# A fitted model's guesses

With ML-r²SCAN, we obtain for Hf<sub>4</sub>Sb<sub>2</sub>AsP [No. 164] a bulk modulus B<sub>0</sub> of 124 GPa.
Calculations on KZrF<sub>5</sub>·H<sub>2</sub>O [No. 14] with ML-r²SCAN yield a clamped-ion dielectric permittivity ε(∞) of 2.13.